Compound	Symmetry	Case	Functional	Remark	Result
In0.8125Ga0.1875As0.875P0.125/Al0.3125Ga0.6875As0.4375Sb0.5625, strained to In0.375Al0.625As (001)	-	-	ML-HSE06 with spin–orbit coupling	this method failed a lab check	conduction band step from In0.8125Ga0.1875As0.875P0.125 to Al0.3125Ga0.6875As0.4375Sb0.5625 0.92 eV
Ba3GaAs3	Cmce, #64	-	ML-r2SCAN	-	hole eff. mass 0.91 m0
a-Ti-Nb-Si-O (cation ratio Ti:Nb:Si = 50:27:23)	-	-	ML-r2SCAN+rVV10	a learned potential made the glass	volumetric mass density 3.65 g/cc
BaRa3InPd4Au12	P4/mmm	-	ML-r2SCAN	-	K_0 78 GPa
C15 MgCu2(110) on Co2Ge(111) (Fm-3m)	-	-	ML-r2SCAN+rVV10	this method failed a lab check	interfacial work of separation 3.03 J/m2
K2CoF5	C2/m	-	ML-r2SCAN+U and HSE06	-	clamped-ion dielectric permittivity ε(∞) 2.17
CaSiN2	Pna2_1, #33	Si_i	ML-r2SCAN with HSE06 band edges	further charges may be stable	charge-state transition level (0/-) referenced to the VBM 2.99 eV
CaY2S3	C2/m, #12	-	ML-r2SCAN	-	E_form -2.33 eV/atom